Calculated results with some random noise added

With approximate hybrid DFT (HSE06), we obtain for a nitrogen–silicon defect pair (N_O–Si_Hf) in monoclinic hafnium oxide a (+3/+2) charge transition level above the VBM of 2.58 eV.